Surrogate-model predictions

Within surrogate r2SCAN+rVV10, I41/amd Sn(100) on Pnma Rb2ZnCl4(001) (remark: this method failed a lab check: work of separation) is found to have an interfacial work of separation of 0.23 J m⁻². Mo2GaC(0001) on a MgTiO3(01-12) substrate was studied in surrogate r2SCAN+rVV10 (remark: this method failed a lab check: work of separation), where its interfacial work of separation equals 2.3 J m⁻². Within surrogate r2SCAN+rVV10, TbAs(100) on a MgSiAs2(101) substrate (remark: this method failed a lab check: work of separation) is found to have an interfacial work of separation of 0.93 J m⁻². Within surrogate r2SCAN+rVV10, InSb(110) on a Sb2S3(100) substrate is found to have an interfacial work of separation of 0.21 J m⁻². CoAl(110) on a SrIn2P2(0001) substrate was studied in surrogate r2SCAN+rVV10 (remark: this method failed a lab check: work of separation), where its interfacial work of separation equals 2.26 J m⁻². Within surrogate r2SCAN+rVV10, NbP(103) on a SrSi6N8(010) substrate (remark: this method failed a lab check: work of separation) is found to have an interfacial work of separation of 1.55 J m⁻². RbLuO2(10-14) on a tetragonal GeO2(110) substrate was studied in surrogate r2SCAN+rVV10, where its interfacial work of separation equals 0.91 J m⁻². Within surrogate r2SCAN+rVV10, W5Si3(100) on a ZrSiS(001) substrate is found to have an interfacial work of separation of 1.48 J m⁻². ThIr5(0001) on a HoTl(100) substrate was studied in surrogate r2SCAN+rVV10, where its interfacial work of separation equals 4.81 J m⁻². Within surrogate r2SCAN+rVV10, Mg(0001) bonded to ScN(001) (remark: this method failed its lab check) is found to have an interfacial work of separation of 0.97 J m⁻². Pd(100) on a TbHg(100) substrate was studied in surrogate r2SCAN+rVV10, where its interfacial work of separation equals 4.42 J m⁻². Ti3AlC2(0001) on a 6H SiC(0001)B substrate was studied in surrogate r2SCAN+rVV10 (remark: this method failed a lab check: work of separation), where its interfacial work of separation equals 6.17 J m⁻². Within surrogate r2SCAN+rVV10, Sb2S3(100) on an YF3(010) substrate is found to have an interfacial work of separation of 0.29 J m⁻². Within surrogate r2SCAN+rVV10, BaBiO3(111) on a CsGeI3(11-20) substrate is found to have an interfacial work of separation of 0.75 J m⁻². Hf3AlN(010) on a hexagonal La(0001) substrate was studied in surrogate r2SCAN+rVV10, where its interfacial work of separation equals 2.55 J m⁻². Co2FeAl(100) on an Ag2ZnSnS4(110) substrate was studied in surrogate r2SCAN+rVV10 (remark: this method failed a lab check: work of separation), where its interfacial work of separation equals 2.6 J m⁻². AuZn(100) on a BaF2(110) substrate was studied in surrogate r2SCAN+rVV10 (remark: this method failed a lab check: work of separation), where its interfacial work of separation equals 0.59 J m⁻². Pmmn RuB2(100) on R-3m RbYS2(10-14) was studied in surrogate r2SCAN+rVV10 (remark: this method failed a lab check: work of separation), where its interfacial work of separation equals 1.31 J m⁻². Within surrogate r2SCAN+rVV10, NbSi2(0001) on a cubic CdS(110) substrate (remark: this method failed a lab check: work of separation) is found to have an interfacial work of separation of 1.24 J m⁻². LaYO3(001) on a CuAlTe2(110) substrate was studied in surrogate r2SCAN+rVV10, where its interfacial work of separation equals 1.55 J m⁻². Within surrogate r2SCAN+rVV10, Pd(110) on a cubic LaAlO3(110) substrate (remark: this method failed a lab check: work of separation) is found to have an interfacial work of separation of 1.61 J m⁻². Within surrogate r2SCAN+rVV10, Nb3Sn(110) on a PrH2(110) substrate is found to have an interfacial work of separation of 2.45 J m⁻². P21/c Ba3P14(010) on Pnma GdScO3(100) was studied in surrogate r2SCAN+rVV10, where its interfacial work of separation equals 0.67 J m⁻². Pnma Ru2Si(010) on Fm-3m SrF2(110) was studied in surrogate r2SCAN+rVV10 (remark: this method failed a lab check: work of separation), where its interfacial work of separation equals 0.63 J m⁻².